Surrogate-model predictions

We ran ML-r²SCAN+rVV10 on cubic ScPd₃(111)/tetragonal BaHfN₂(001) (remark: this method failed a lab check: work of separation) and found that its ideal work of separation is 1.2 J/m^2.
We ran ML-r²SCAN+rVV10 on L12 Ni₃Si(100)/cubic ScB₁₂(100) and found that its ideal work of separation is 4.73 J/m^2.